Surrogate-model predictions

4H-SiC (P6_3mc), nickel interstitial defect next to a carbon vacancy by ML-predicted hybrid DFT (HSE06) (remark: shallow levels aren't counted) → trap level Et − Ev (2+/+) 1.12 eV
HfO2 (Pca21), Te on O's site next to a vacancy of Hf by estimated hybrid DFT (HSE06) (remark: shallow levels aren't counted) → trap level Et − Ev (2−/4−) 3.32 eV
monoclinic ZrO2 (P21/c), Hf on Zr's site next to interstitial Li by surrogate hybrid DFT (HSE06) (remark: shallow levels aren't counted) → trap level Et − Ev (+/−) 5.06 eV
alpha-SnO (P4/nmm), B on Sn's site next to Si on Sn's site by ML-predicted hybrid DFT (HSE06) (remark: shallow levels aren't counted) → trap level Et − Ev (+/0) 0.43 eV
α-quartz GeO2 (P3121), Al on Ge's site next to Mg on Ge's site by estimated hybrid DFT (HSE06) (remark: shallow levels aren't counted) → trap level Et − Ev (2−/3−) 4.3 eV
alpha-quartz SiO2 (P3221), Mg on Si's site next to interstitial Be by estimated hybrid DFT (HSE06) (remark: shallow levels aren't counted) → trap level Et − Ev (−/2−) 6.65 eV
ceria (CeO2) (Fm-3m), interstitial F next to interstitial F by ML-predicted hybrid DFT (HSE06) (remark: shallow levels aren't counted) → trap level Et − Ev (0/2−) 1.41 eV
α-Al2O3 (R-3c), C on O's site next to interstitial Cu by ML-hybrid DFT (HSE06) (remark: shallow levels aren't counted) → trap level Et − Ev (−/3−) 8.07 eV
zinc-blende ZnS (F-43m), As on Zn's site next to Ge on Zn's site by estimated hybrid DFT (HSE06) (remark: shallow levels aren't counted) → trap level Et − Ev (3+/+) 1.2 eV
monoclinic Ga2O3, tantalum atom occupying a gallium lattice site next to a molybdenum atom occupying a gallium lattice site by surrogate hybrid DFT (HSE06) (remark: shallow levels aren't counted) → trap level Et − Ev (+/0) 3.89 eV
zinc-blende AlAs (F-43m), Sb on Al's site next to a vacancy of Al by surrogate hybrid DFT (HSE06) (remark: shallow levels aren't counted) → trap level Et − Ev (+/0) 0.51 eV
bixbyite In2O3 (Ia-3), interstitial C next to interstitial F by surrogate hybrid DFT (HSE06) (remark: shallow levels aren't counted) → trap level Et − Ev (2+/+) 1.65 eV